ML estimates for known or invented materials:

With ML-r2SCAN, we obtain for Hf3MnSbPtRh (space group P6_3/mmc) an ε2 at 1 eV excluding the intraband (Drude) term of 36.7.
Calculations on Mg2NbRu3 intermetallic (space group Cmmm) with ML-r2SCAN (remark: probably metallic, and in good metals electrons carry most of the heat) yield a minimum lattice thermal conductivity κ_min of 1.08 W/m·K.
Calculations on Ca2Mo3O8 (space group P-1) with ML-r2SCAN+U yield a lattice vibrational free energy at 100 K of 64.9 meV per atom.
With ML-r2SCAN with HSE06 band edges, we obtain for Sn substituting for Zn in spinel zinc thioaluminate (at the defect's most favorable μ limit) (remark: further charges may be stable) a ΔEf(q = +1) with the Fermi energy at the VBM of -0.40 eV.
With ML-r2SCAN, we obtain for BaNaMn2Fe2P4 (space group C222) an ε2 at 0.5 eV excluding the intraband (Drude) term of 16.0.
With ML-r2SCAN+rVV10, we obtain for cesium platinum uranium selenide (Cs2Pt3USe6) (space group Fmmm) an elastic tensor component C66 of 14.1 GPa.
With ML-r2SCAN+rVV10, we obtain for Ba2Ga2Al intermetallic (space group R-3m) a lightness (L*) of 74.7.
Calculations on copper cadmium indium sulfide (CuCd2InS4) (space group I-42m) with ML-r2SCAN yield a largest effective e31 of a substrate-clamped film of 0.341 C/m².
Calculations on SrS4O13 (space group C2/c) (evaluated at temperature T = 300 K) with ML-r2SCAN yield a lattice thermal conductivity along [001] of 0.83 W/m·K.
Calculations on Ni(VS)2(PS4)2 (space group C2/m) (evaluated at temperature T = 300 K) with ML-r2SCAN+U yield a median group velocity of heat-carrying phonons of 2.56 km/s.
With ML-r2SCAN, we obtain for magnesium rhodium bromide (MgRh3Br2) (space group P4/mmm) a solar energy absorption of an opaque layer of 47.7 %.
Calculations on Sr2MgPt3 intermetallic (space group Imm2) with ML-r2SCAN yield a smallest principal plasma frequency of 3.63 eV.
Calculations on sodium aluminum zinc sulfide (NaAlZn3S5) (space group Cc) with ML-r2SCAN yield a lattice contribution to the permittivity ε_latt of 3.32.
Calculations on radium strontium molybdenum oxide (Ra2SrMoO6) (space group P2_1/c) with ML-r2SCAN yield an elastic tensor component C66 of 39.0 GPa.
Calculations on Ca2Ag4Fe3Sn intermetallic (space group P-4m2) with ML-r2SCAN yield an ε2 at 5 eV excluding the intraband (Drude) term of 4.64.
With ML-r2SCAN+rVV10, we obtain for silver mercury tin sulfide (Ag2HgSnS4) (space group I-4) a Ranganathan–Ostoja-Starzewski anisotropy index of 1.07.